Surrogate-model predictions

- HfO2, +2 state of mobile interstitial Cr, polar orthorhombic: estimated HSE06 rate-limiting migration barrier 2.74 eV